58La2O3–22Al2O3–20Sc2O3 glass (mol%) / ML-r²SCAN with HSE06's shift (remark: a learned potential made the glass; this method failed a lab check) / predicted Tauc gap 5.33 eV
Nb0.43Y0.34B0.13Si0.1O1.161N0.546 glass / ML-r²SCAN with HSE06's shift (remark: a learned potential made the glass; this method failed a lab check) / predicted Tauc gap 3.44 eV
amorphous Si72Li22Ta6 oxide / ML-r²SCAN with HSE06's shift (remark: a learned potential made the glass; this method failed a lab check) / predicted Tauc gap 5.84 eV
Ni7Se47S46 glass / ML-r²SCAN with HSE06's shift (remark: a learned potential made the glass; this method failed a lab check) / predicted Tauc gap 1.61 eV